At the ML-r2SCAN+rVV10 level, bilayer CoI<sub>2</sub> (remark: this method failed a lab check) shows a work of adhesion of 0.217 J/m2.

According to ML-r2SCAN+rVV10 with HSE06 band edges, 1L HfSe<sub>2</sub> supported on PtTe<sub>2</sub> (remark: this method failed a lab check) has a Schottky barrier Φ<sub>n</sub> of 0.22 eV.

At the ML-r2SCAN level, the V<sub>O</sub><sup>0</sup> defect in Y<sub>8</sub>Sc<sub>7</sub>HfO<sub>24</sub> (P-1, no. 2) (O-rich chemical potentials) shows a formation energy E<sub>f</sub> of 6.63 eV.

According to ML-r2SCAN, Zr<sub>6</sub>Tc<sub>5</sub>Pd (R3, no. 146) has a plasma energy of 4.10 eV.

At the ML-r2SCAN with HSE06 band edges level, the Sr<sub>P</sub> defect in Sr<sub>3</sub>Cu<sub>3</sub>(PO<sub>4</sub>)<sub>4</sub> (C2/c, no. 15) (remark: further charges may be stable) shows a (0/−) charge transition level above the VBM of 1.56 eV.

According to ML-r2SCAN with HSE06's shift, a-W<sub>20</sub>Ge<sub>35</sub>Te<sub>45</sub> (at.%) (remark: a learned potential made the glass; this method failed a lab check) has an estimated optical band gap (Tauc) of 0.97 eV.

At the ML-r2SCAN level, CaSnTeO<sub>6</sub> (P312, no. 149) shows a clamped-ion dielectric permittivity ε(∞) of 3.34.

At the ML-r2SCAN+rVV10 level, MnRh<sub>3</sub>Sb<sub>4</sub> (C2/c, no. 15) shows an estimated electronic band gap of 0.00 eV.

According to ML-HSE06, As<sub>2</sub>Se<sub>4</sub>O<sub>11</sub> (C2/c, no. 15) has an estimated electronic band gap of 4.04 eV.

At the ML-r2SCAN level, the (100) surface of Na3SrNb4O12 (P42mc) shows an E<sub>surf</sub> of 1.09 J/m2.

At the ML-r2SCAN level, the (110) surface of K3BeH5 (I4/mcm) (from the bulk band edges) shows a VBM depth below vacuum of 4.15 eV.

At the ML-r2SCAN level, Tl<sub>2</sub>Ti<sub>3</sub>O<sub>7</sub> (Pnma, no. 62) shows a κ<sub>L</sub> (avg., isotopically pure, 300 K, r2SCAN-BTE) of 1.45 W m⁻¹ K⁻¹.

According to ML-r2SCAN, K<sub>2</sub>GaSi<sub>4</sub>O<sub>10</sub>F (I4/m, no. 87) has a static relative permittivity of 5.69.

At the ML-r2SCAN level, Mn<sub>2</sub>Ga<sub>5</sub> (P4/mbm, no. 127) (remark: without LO-TO splitting) shows a highest optical phonon frequency at Γ of 264 cm-1.

At the ML-r2SCAN level, a-ZrO<sub>2</sub> with an Ir<sub>3</sub>Ag metal gate (remark: a learned potential made the glass) shows an unrelaxed W<sub>ad</sub> of 1.18 J/m2.

At the ML-r2SCAN+rVV10 level, a (10-1)-oriented Er(OH)<sub>2</sub>Cl surface (P2<sub>1</sub>/m, no. 11) (from the bulk band edges) (remark: 4f levels left out) shows a VBM depth below vacuum of 6.97 eV.

At the ML-r2SCAN+rVV10 level, C<sub>4</sub>H<sub>2</sub>P<sub>2</sub>OCl<sub>4</sub> (P-42<sub>1</sub>m, no. 113) shows a bulk modulus of 10.7 GPa.

At the ML-r2SCAN+rVV10 level, a (112)-oriented PrAuP<sub>2</sub> surface (P4/nmm, no. 129) shows an E<sub>surf</sub> of 1.00 J/m2.

According to ML-r2SCAN+rVV10, Mo<sub>2</sub>C(110) with a Ca(111) overlayer (remark: this method failed a lab check) has an interfacial work of separation of 2.53 J/m2.

According to ML-r2SCAN, Ag<sub>2</sub>GeCr<sub>2</sub>O<sub>8</sub> (R-3m, no. 166) has an estimated electronic band gap of 0.96 eV.

At the ML-r2SCAN level, SiO<sub>2</sub>/HfO<sub>2</sub> (amorphous, oxide dipole layer with Ra/Ga = 75/25) (remark: a learned potential made the glass; this method failed a lab check; the HfO2 is largely crystalline) shows a threshold voltage shift of -0.905 V.

At the ML-r2SCAN+rVV10 level, a (001)-oriented Cs<sub>2</sub>KTaPo<sub>4</sub> surface (I-42m, no. 121) shows an E<sub>surf</sub> of 0.21 J/m2.

At the ML-r2SCAN with HSE06 band edges level, the Re<sub>Hf</sub> defect in Hf<sub>3</sub>GeO<sub>8</sub> (P1, no. 1) (remark: further charges may be stable) shows a (+/0) charge transition level above the VBM of 2.89 eV.

According to ML-r2SCAN+rVV10, 1L BiOCl supported on Pt(100) has a work per unit area to rigidly separate the interface of 0.65 J/m2.